About these data: all values are estimated by a machine-learned model of the named method and are neither calculated nor measured. Some random noise has been added.

[surrogate HSE06] The binding energy (neutral pair relative to its separate neutral parts, positive if bound) for a complex of a vacancy on the Y sublattice and Ca on the Y sublattice at nearest-neighbour separation in bixbyite Y2O3 is -1.3 eV.
Result for P substituting for As adjacent to Ag substituting for Ga in InGaAs2 (P-4m2) (remark: all defects neutral), surrogate HSE06 level, pairwise binding energy: 0.53 eV.
The entry for a pair of adjacent defects in CdTe (F-43m) comprising Li on the Cd sublattice and the B_i defect records the surrogate HSE06 binding energy (cost of moving the two defects far apart, all species neutral) as 1.4 eV.
Within surrogate HSE06, the binding energy (neutral pair relative to its separate neutral parts, positive if bound) for a pair of adjacent defects in ZnO (P63mc) comprising one La atom in place of a host Zn atom and Pt at an interstitial site comes to about 0.8 eV.
The predicted pair dissociation energy (energy needed to split the neutral pair into isolated neutral defects) for AlAs (F-43m) containing one Cu atom in place of a host Al atom and one Te atom in place of a host As atom as nearest neighbours, using surrogate HSE06, is about 1.7 eV.
In this work, the neutral-pair binding energy (positive when the pair is more stable than its separate neutral parts) for Ti at a site normally held by Ga directly beside one H atom in an interstitial position in GaSb at the surrogate HSE06 level is 1.8 eV.
For CdTe containing the Mo_i defect and one P atom in place of a host Cd atom as nearest neighbours (remark: all defects neutral), we find the surrogate HSE06 defect-pair binding energy to be 3.3 eV.
Evaluating the pair binding energy (neutral charge states, negative if unbound) for a complex of a single Bi atom replacing As and one O atom in an interstitial position at nearest-neighbour separation in AlAs (F-43m) with surrogate HSE06 gives about 0.3 eV.
The surrogate HSE06 defect-pair binding energy for the As_O substitutional defect directly beside P on the Zn sublattice in ZnO (P63mc) (remark: all defects neutral) is 2.3 eV.
